compound	symmetry	theory	enthalpy of formation [eV/atom]
Ta1 Ti3 Zn1	C2/m	ML-r2SCAN	-0.03